Estimates, from a fitted model

Inset: CdIn1.8Ga0.2Se4; ML-estimated band gap = 1.5 electron volts.
Inset: Ba6Al8Te3Se15; ML-estimated band gap = 3.2 electron volts.
Inset: As0.08N0.92; ML-estimated band gap = 5.7 electron volts.